Estimated by a model fitted to DFT

With surrogate r2SCAN+rVV10, we obtain for La2Sn2O7 (100) on top of Ba4Sb2O (001) a work per unit area to separate the interface into two free surfaces of 2.51 J m-2.

With surrogate r2SCAN+rVV10, we obtain for WB2 (0001) on top of YGe3 (010) a work per unit area to separate the interface into two free surfaces of 4.24 J m-2.

With surrogate r2SCAN+rVV10, we obtain for Y2C (0001) on top of PdCoO2 (01-12) a work per unit area to separate the interface into two free surfaces of 4.01 J m-2.

Calculations on CuZn(110) on VB(101) (CrB structure) with surrogate r2SCAN+rVV10 (remark: this method has passed no lab check, and failed one on pairs that react) yield a reversible work per unit area to separate the interface into two free surfaces of 3.22 J m-2.

Calculations on Fd-3m LuRh2(111) on P-6m2 ZrTe(10-10) with surrogate r2SCAN+rVV10 yield a work per unit area to separate the interface into two free surfaces of 1.79 J m-2.

With surrogate r2SCAN+rVV10, we obtain for Ba (110)/NbN (110) (remark: this method has passed no lab check, and failed one on pairs that react) a reversible work per unit area to separate the interface into two free surfaces of 2.37 J m-2.

With surrogate r2SCAN+rVV10, we obtain for Ag (111)/Y-ended YB2 (0001) (remark: this method has passed no lab check, and failed one on pairs that react) a reversible work per unit area to separate the interface into two free surfaces of 2.35 J m-2.

Calculations on Ga2AsP (100) [zincblende (110)] on top of SnO (001) with surrogate r2SCAN+rVV10 yield a work per unit area to separate the interface into two free surfaces of 0.5 J m-2.

With surrogate r2SCAN+rVV10, we obtain for Pt (111) on top of In6WO12 (0001) (remark: this method failed a lab check: work of separation) a work per unit area to separate the interface into two free surfaces of 1.25 J m-2.

With surrogate r2SCAN+rVV10, we obtain for NbGe2 (10-10) on top of Ir (100) a work per unit area to separate the interface into two free surfaces of 4.48 J m-2.

With surrogate r2SCAN+rVV10, we obtain for bcc W (111) on top of ZrNi3 (10-10) a work per unit area to separate the interface into two free surfaces of 4.63 J m-2.

With surrogate r2SCAN+rVV10, we obtain for Os (0001)/TaSi2 (0001) (remark: this method has passed no lab check, and failed one on pairs that react) a reversible work per unit area to separate the interface into two free surfaces of 4.79 J m-2.

Calculations on Hf (10-11) on top of PaIr3 (111) with surrogate r2SCAN+rVV10 yield a work per unit area to separate the interface into two free surfaces of 4.7 J m-2.

With surrogate r2SCAN+rVV10, we obtain for Sc5Si3 (0001) on top of Gd3BiO3 (001) (remark: this method failed a lab check: work of separation) a work per unit area to separate the interface into two free surfaces of 2.24 J m-2.

With surrogate r2SCAN+rVV10, we obtain for CuAu (001) on top of LaRh2 (100) a work per unit area to separate the interface into two free surfaces of 3.27 J m-2.

Calculations on Co2Si (100) on top of LiPb (11-20) with surrogate r2SCAN+rVV10 yield a work per unit area to separate the interface into two free surfaces of 2.19 J m-2.